Approximate values from a learned model for real and hypothetical materials (not simulated directly)

With ML-r²SCAN+rVV10 with HSE06 band edges, we obtain for P-62m TaN(10-11) on Pbam PbZrO3(001) (remark: this method failed a lab check) an electron barrier of 0.40 eV.
Calculations on H6C15Cl4O3F2 (P4/m) with ML-r²SCAN+rVV10 yield a mean electron effective mass of 4.3 electron masses.
With ML-HSE06 + SOC, we obtain for the AlAs0.125Sb0.875/Al0.0625Ga0.9375Sb heterojunction, strained to InAs (001) (remark: this method failed a lab check) an electron barrier from the first layer into the second of -0.33 eV.
With an ML model of a dielectric-dependent hybrid + SOC, we obtain for the BaZr0.75Ti0.25O3/KNb0.5Sb0.5O3 heterojunction, strained to SrHfO3 (001) (remark: this method failed a lab check) an electron barrier from the first layer into the second of -0.41 eV.
With ML-r²SCAN, we obtain for Rb2SnSe2S (P-1) an electronic permittivity by r2SCAN of 3.83.
With ML-r²SCAN+rVV10, we obtain for single-layer ZrS3 in contact with Pb(111) a unrelaxed work of separation of 0.42 J/m².
Calculations on MgIn4NiO8 (P-1) with ML-r²SCAN+rVV10 yield a bulk modulus of 169 GPa.
With ML-HSE, we obtain for Rb4AgPb3Br12 (Im-3m) an estimated band gap of 0.00 eV.
Calculations on Al_Ti in CaSc2TiO6 (R3) (under the most favorable growth conditions for the defect) with ML-r²SCAN with HSE06 band edges (remark: further charges may be stable) yield a formation energy with Fermi level in mid gap of 0.19 eV.
With ML-r²SCAN, we obtain for KLaNb4O12 (Pmn2_1) (300 K) an isotopically pure lattice thermal conductivity of 1.96 W/(m K).
With ML-r²SCAN with hybrid band edges, we obtain for an amorphous Ta0.8Y0.2O2.3 gate dielectric on GaN (remark: a learned potential made the glass; this method failed a lab check) an electron barrier of 1.41 eV.
Calculations on the ZrW2(111)/ScAl3C3(0001) interface with ML-r²SCAN+rVV10 with HSE06 band edges (remark: this method failed a lab check) yield an electron barrier of 0.47 eV.
Calculations on the B impurity in Rh at T = 750 K with ML-r²SCAN yield a free energy of segregation to grain boundaries of -1.15 eV.
Calculations on amorphous aluminum calcium boron oxynitride (Al0.54Ca0.38B0.08O0.986N0.216) with ML-r²SCAN+rVV10 (remark: a learned potential made the glass) yield a formation energy of -2.86 eV/atom.
Calculations on the crystalline Tc3TaN4–amorphous HfO2 interface, with 7 O/nm² at the interface with ML-r²SCAN (remark: a learned potential made the glass) yield a unrelaxed work of separation of 3.63 J/m².
Calculations on Lu_i in Lu3InO6 (P-42_1m) with ML-r²SCAN with HSE06 band edges (remark: further charges may be stable) yield a transition level above valence band (+1/0) of 4.01 eV.